Compound  Symmetry  Functional  Estimated band gap [eV]
orthorhombic OScY₃  Pnma, No. 62  ML-r²SCAN  0.00
monoclinic Ag₃Ga₄La₄Pd  Cm, No. 8  ML-r²SCAN  0.00
Cu2SiTe4  P-42m  ML-r²SCAN+rVV10  0.00
tetragonal GeSnZr  P4/nmm, No. 129  ML-r²SCAN  0.00
rhombohedral Na₃Sb  R3, No. 146  ML-r²SCAN  0.91
monoclinic Al₂As₇GaSi₄Sr₃  C2/c, No. 15  ML-LAK  1.18
orthorhombic Ca₂O₄SrZn  Cmcm, No. 63  ML-r²SCAN  3.63
monoclinic Bi₃₀GdLaO₁₆Te₃₂  Pm, No. 6  ML-r²SCAN+rVV10  0.70
Zr3Ag2Al  P4/mmm  ML-r²SCAN  0.00
MgFe2Se4  Pc  ML-r²SCAN  0.90
rhombohedral O₁₅Pb₁₅Sn₂Y₃  R3m, No. 160  ML-r²SCAN  0.00
cubic GeMn₃N  Pm3̄m, No. 221  ML-r²SCAN  0.00
cubic Hg₃S₈W₂Zn₃  P4̄3m, No. 215  ML-r²SCAN+rVV10  0.00
trigonal K₆PtS₄  P3̄, No. 147  ML-r²SCAN  1.14
Rb9Al5As8  Ccce  ML-r²SCAN+rVV10  1.45
monoclinic C₁₀H₁₈CdF₄O₈  C2/m, No. 12  ML-r²SCAN+rVV10  5.18